Estimates from a network trained on simulations.

formula, space group, method, result
monoclinic C₁₀H₈BrNO₃, C2, ML-r²SCAN+rVV10, F_vib including zero-point energy at 100 K 195.6 meV per atom
CeSn2GeSeI7, P21/c, ML-r²SCAN+rVV10, K 17 GPa